* RbYBr₄ (P2₁/c), temperature: 300: ML-r²SCAN direction-averaged phonon thermal conductivity of the isotopically pure crystal at 300 K from the Boltzmann transport equation with r2SCAN 0.304 W/mK
* Sc₄N₂O₃ (C2/m), 300 K: ML-r²SCAN lattice thermal conductivity κ_l in the absence of isotopic disorder 15.0 W/mK
* beta-BiNbO₄: ML-r²SCAN direction-averaged phonon thermal conductivity of the isotopically pure crystal at 300 K from the Boltzmann transport equation with r2SCAN 1.80 W/mK
* SrSnSb2O8 (P-1), at 300 K: ML-r²SCAN lattice thermal conductivity κ_l in the absence of isotopic disorder 4.7 W/mK
* Co2CuSi3F18 (Cm), at 300 K: ML-r²SCAN lattice thermal conductivity κ_l in the absence of isotopic disorder 1.84 W/mK
* BaB₂Se₆ (Cmce), 300 K: ML-r²SCAN lattice thermal conductivity κ_l in the absence of isotopic disorder 0.56 W/mK
* Gd₃ZnAlS₇ (P6₃): ML-r²SCAN direction-averaged phonon thermal conductivity of the isotopically pure crystal at 300 K from the Boltzmann transport equation with r2SCAN 1.59 W/mK
* Ca4SnO5 (I4/m), temperature: 300: ML-r²SCAN direction-averaged phonon thermal conductivity of the isotopically pure crystal at 300 K from the Boltzmann transport equation with r2SCAN 5.5 W/mK
* Sr₂Zn₂Sb₂O (P6₃/mmc): ML-r2SCAN+rVV10 direction-averaged phonon thermal conductivity of the isotopically pure crystal at 300 K from the Boltzmann transport equation with r2SCAN 3.7 W/mK
* Ce₄NpS₁₀ (I4/m): ML-r2SCAN+rVV10 direction-averaged phonon thermal conductivity of the isotopically pure crystal at 300 K from the Boltzmann transport equation with r2SCAN 4.3 W/mK
* Pt₂SnO₆ (Pm): ML-r²SCAN direction-averaged phonon thermal conductivity of the isotopically pure crystal at 300 K from the Boltzmann transport equation with r2SCAN 54 W/mK
* Al₂AsP (I4̄2d): ML-r2SCAN+rVV10 direction-averaged phonon thermal conductivity of the isotopically pure crystal at 300 K from the Boltzmann transport equation with r2SCAN 52 W/mK